Na3ThAg23S8F14 (space group P1, no. 1)
functional: ML-r²SCAN
estimated E_gap: 0.54 eV